Properties predicted by machine learning for materials that may not exist

Pt5MgGa4 (P4/mmm)
functional: ML-r²SCAN
bulk modulus B_0: 178 GPa

SrCoPN (P4/nmm)
functional: ML-r²SCAN
bulk modulus B_0: 128 GPa

NH4Li2Tl3Be2InCrF14 (P1)
functional: ML-r2SCAN+rVV10
bulk modulus B_0: 36.7 GPa

ScCr2As3 (Ibam)
functional: ML-r2SCAN+rVV10
bulk modulus B_0: 87 GPa

AgBeInTe3 (P21)
functional: ML-r2SCAN+rVV10
bulk modulus B_0: 47.5 GPa

PoS2 (P2)
functional: ML-r2SCAN+rVV10
bulk modulus B_0: 24.1 GPa

ScV2C3 (P63/mmc)
functional: ML-r²SCAN
bulk modulus B_0: 252 GPa

UMoC2 (Pnma)
functional: ML-r²SCAN
bulk modulus B_0: 253 GPa